Surrogate-model predictions

At the ML-DFT-HSE06 level, a nearest-neighbor Feᵢ–Mnᵢ pair in diamond cubic Si (Fd3̄m) shows a pair binding energy for Feᵢ× + Mnᵢ× ⇌ (Feᵢ–Mnᵢ)× (positive means attraction) of 0.57 eV.